Machine-learning estimates, not calculations

We ran ML-estimated HSE06 on C on O's site next to Te on O's site in hexagonal La2O3 (P-3m1) and found that its binding energy (attraction positive) for C_O(0) + Te_O(0) → C_O–Te_O(0) is 1.59 eV. We ran estimated HSE06 on Ge on the Ti sublattice adjacent to a single Si atom replacing O in anatase TiO2 (I41/amd) (remark: shallow levels aren't counted) and found that its transition level for +2/0 relative to the VBM is 3.03 eV. When interstitial vanadium diffusion in aluminium arsenide (+2 charge state) is calculated with surrogate DFT (r2SCAN), the migration barrier is 1.61 eV. When F at a S site next to Sc in place of one Zn atom in zinc-blende ZnS is calculated with surrogate HSE06, the pair binding energy at total charge 0 is 1.28 eV. When In on Mg's site next to interstitial Co in rock-salt MgO is calculated with estimated HSE06 (remark: shallow levels aren't counted), the +3/+2 level relative to the VBM is 2.49 eV. When a vacant O site next to interstitial Cu in monoclinic HfO2 (P21/c) is calculated with surrogate HSE06 (remark: shallow levels aren't counted), the transition level below conduction band (-1/-2) is 0.3 eV. When the Na_Sn substitutional defect and the S-on-O substitution side by side in rutile SnO2 is calculated with surrogate HSE06 (remark: shallow levels aren't counted), the transition level above valence band (+1/-1) is 1.99 eV. When Ga on the O sublattice adjacent to the O vacancy in bixbyite Y2O3 is calculated with ML-predicted HSE06, the fixed-charge binding energy (q = +7) is -1.92 eV. When a single F interstitial and Zr occupying one Ga site side by side in zinc-blende GaAs is calculated with ML-estimated HSE06, the E_B (neutral) is 1.92 eV. We ran ML-estimated r2SCAN on I_int in the -1 charge state in LaAlO3 (rhombohedral) and found that its long-range migration barrier is 1.24 eV. We ran surrogate HSE06 on Au on the Si sublattice paired with one Au atom in place of a host Si atom at nearest-neighbour distance in silicon and found that its complex binding energy, Au_Si(-1) + Au_Si(-1) → Au_Si–Au_Si(-2) is 1.27 eV. When a vacancy of Zr next to a vacancy of Zr in Hf0.5Zr0.5O2 in hafnia's polar orthorhombic form, with Hf and Zr in alternate (001) planes is calculated with ML-HSE06 (remark: shallow levels aren't counted), the ε(-2/-3) referenced to the valence band edge is 2.01 eV.